{"formula": "Cu2Ag2Pd3Au2", "sg": "I4mm", "xc": "ML-DFT (r2SCAN)", "plasma frequency [eV]": 6.1}